# Output of a DFT surrogate for known or invented materials

Calculations on a-Sn-Li-O (cation ratio Sn:Li = 72:28) with ML-r2SCAN+rVV10 (remark: a learned potential made the glass) yield an E_form of -1.85 eV/atom.

Calculations on amorphous Co53Si24Ti14Zr9 oxide with ML-r2SCAN+rVV10 (remark: a learned potential made the glass) yield an E_form of -2.54 eV/atom.

Calculations on amorphous calcium-tungsten-silicon alloy (78 at.% Ca, 11 at.% W and 11 at.% Si) with ML-r²SCAN (remark: a learned potential made the glass) yield an E_form of 0.09 eV/atom.

With ML-r2SCAN+rVV10, we obtain for amorphous Al64Ti19Sn9Zr8 oxide (remark: a learned potential made the glass) an E_form of -3.13 eV/atom.